Machine-learning estimates, not calculations

F-43m SiC(111)B/P6_3/mmc LiO(0001) interface / ML-predicted r2SCAN+rVV10 / separation work 3.53 J/m^2
Fm-3m Ac(110)/Pm-3m Pd3Sn(111) interface / ML-predicted r2SCAN+rVV10 / separation work 2.47 J/m^2
Pm-3m NdCd(110)/Fm-3m HfC(100) interface / ML-predicted r2SCAN+rVV10 / separation work 2 J/m^2
Fm-3m PbSe(111) on R-3m RbLuO2(10-14) / ML-predicted r2SCAN+rVV10 / separation work 0.65 J/m^2